# A fitted model's guesses for known or invented materials (not simulated directly)

a-HfO₂–LuTc interface by ML-r2SCAN (remark: a learned potential made the glass; this method failed a lab check) → effective workfunction Φ_eff 3.39 eV
a-ZrO₂–Au₃Tl interface by ML-r2SCAN (remark: a learned potential made the glass; this method failed a lab check) → effective workfunction Φ_eff 4.37 eV
a-Al₂O₃–HfW interface, with 7 interfacial O atoms per nm² by ML-r2SCAN (remark: a learned potential made the glass; this method failed a lab check) → effective workfunction Φ_eff 3.78 eV
a-ZrO₂–crystalline Tc₃TiN₄ interface by ML-r2SCAN (remark: a learned potential made the glass; this method failed a lab check) → effective workfunction Φ_eff 3.94 eV
a-ZrO₂–crystalline MoPd interface, with 2 interfacial O atoms per nm² by ML-r2SCAN (remark: a learned potential made the glass; this method failed a lab check) → effective workfunction Φ_eff 4.41 eV
Co3Cr on amorphous HfO2 with 7 O/nm² between them by ML-r2SCAN (remark: a learned potential made the glass; this method failed a lab check) → effective workfunction Φ_eff 5.08 eV
a-HfO₂–Tc₃Pt interface by ML-r2SCAN (remark: a learned potential made the glass; this method failed a lab check) → effective workfunction Φ_eff 4.30 eV
a-HfO₂–CaBe interface by ML-r2SCAN (remark: a learned potential made the glass; this method failed a lab check) → effective workfunction Φ_eff 3.25 eV
a-HfSiO₄–Ta₃Ni interface by ML-r2SCAN (remark: a learned potential made the glass; this method failed a lab check) → effective workfunction Φ_eff 4.18 eV
a-ZrO₂–CaTl interface, with 7 interfacial O atoms per nm² by ML-r2SCAN (remark: a learned potential made the glass; this method failed a lab check) → effective workfunction Φ_eff 3.89 eV
crystalline Ag3Zr on amorphous Al2O3 by ML-r2SCAN (remark: a learned potential made the glass; this method failed a lab check) → effective workfunction Φ_eff 3.98 eV
a-HfO₂–Rh₃Ir interface by ML-r2SCAN (remark: a learned potential made the glass; this method failed a lab check) → effective workfunction Φ_eff 4.69 eV
a-SiO₂–SiPt interface by ML-r2SCAN (remark: a learned potential made the glass; this method failed a lab check) → effective workfunction Φ_eff 4.49 eV
RhTa on amorphous Al2O3 by ML-r2SCAN (remark: a learned potential made the glass; this method failed a lab check) → effective workfunction Φ_eff 4.07 eV
a-HfO₂–Zn₃Ta interface by ML-r2SCAN (remark: a learned potential made the glass; this method failed a lab check) → effective workfunction Φ_eff 3.79 eV
a-ZrO₂–largely disordered Ba₃Ta interface by ML-r2SCAN (remark: a learned potential made the glass; this method failed a lab check) → effective workfunction Φ_eff 3.48 eV
a-Al₂O₃–Ta₃Pb interface by ML-r2SCAN (remark: a learned potential made the glass; this method failed a lab check) → effective workfunction Φ_eff 4.25 eV
a-HfO₂–Cr₃Co interface by ML-r2SCAN (remark: a learned potential made the glass; this method failed a lab check) → effective workfunction Φ_eff 4.00 eV
a-Al₂O₃–crystalline Hf₃TaN₄ interface by ML-r2SCAN (remark: a learned potential made the glass; this method failed a lab check) → effective workfunction Φ_eff 4.93 eV
a-HfSiO₄–crystalline Zr₃NbN₄ interface by ML-r2SCAN (remark: a learned potential made the glass; this method failed a lab check) → effective workfunction Φ_eff 3.71 eV
Mo3Ba on amorphous HfO2 by ML-r2SCAN (remark: a learned potential made the glass; this method failed a lab check) → effective workfunction Φ_eff 3.28 eV
a-HfO₂–crystalline Re interface, with 4.5 interfacial O atoms per nm² by ML-r2SCAN (remark: a learned potential made the glass; this method failed a lab check) → effective workfunction Φ_eff 4.57 eV
largely disordered LaSr on amorphous ZrO2 with 7 O/nm² between them by ML-r2SCAN (remark: a learned potential made the glass; this method failed a lab check) → effective workfunction Φ_eff 3.48 eV
a-ZrO₂–NBa interface by ML-r2SCAN (remark: a learned potential made the glass; this method failed a lab check) → effective workfunction Φ_eff 3.59 eV
a-ZrO₂–crystalline Mo₃ZrN₄ interface, with 7 interfacial O atoms per nm² by ML-r2SCAN (remark: a learned potential made the glass; this method failed a lab check) → effective workfunction Φ_eff 4.80 eV
a-HfSiO₄–Al₃Hf interface, with 7 interfacial O atoms per nm² by ML-r2SCAN (remark: a learned potential made the glass; this method failed a lab check) → effective workfunction Φ_eff 3.75 eV
a-HfSiO₄–HfTa interface by ML-r2SCAN (remark: a learned potential made the glass; this method failed a lab check) → effective workfunction Φ_eff 3.97 eV
a-ZrO₂–crystalline Cr₃Be interface by ML-r2SCAN (remark: a learned potential made the glass; this method failed a lab check) → effective workfunction Φ_eff 3.92 eV
a-SiO₂–Cr₃Al interface by ML-r2SCAN (remark: a learned potential made the glass; this method failed a lab check) → effective workfunction Φ_eff 4.01 eV
a-HfO₂–Ni₃Fe interface by ML-r2SCAN (remark: a learned potential made the glass; this method failed a lab check) → effective workfunction Φ_eff 4.27 eV
a-Al₂O₃–MnSi₃ interface, with 4.5 interfacial O atoms per nm² by ML-r2SCAN (remark: a learned potential made the glass; this method failed a lab check) → effective workfunction Φ_eff 4.29 eV